Values estimated by a neural network (not simulated directly).

Crystal & Symmetry & Case & Functional & Remark & Result \\
\hline
B3BaLiS6 & Cc, monoclinic & S hopping between interstitial positions, path: the easiest & ML-HSE06 on a learned potential's paths & - & migration barrier 0.61 eV \\
Al2RhSi & P6_3/mmc, hexagonal & neutral Va_Rh center, Rh-rich chemical potentials & ML-r2SCAN & - & formation energy 3.62 eV \\
ZrAl3/ZnO(10-10) Schottky contact & - & - & ML-r2SCAN with HSE06 band edges & this method failed a lab check & electron barrier -0.35 eV \\
monolayer ZrSe3 on Al(100) & - & - & ML-r2SCAN+rVV10 & - & unrelaxed work of separation 1.03 J/m² \\
Ca2F8Mo & C2/m, monoclinic & - & ML-r2SCAN and HSE06 & - & electronic permittivity 2.30 \\
Cu6Mn3S8 & P1, triclinic & - & ML-HSE06 & - & predicted band gap 0.00 eV \\
Cu2SSiTe3Zn & Cm, monoclinic & Nd_Zn center & ML-HSE06 & further charges may be stable; 4f levels left out & transition level above valence band (+1/0) 1.00 eV \\
Cd-doped Cu at 500 K & - & - & ML-r2SCAN & - & free energy of segregation to grain boundaries -0.51 eV \\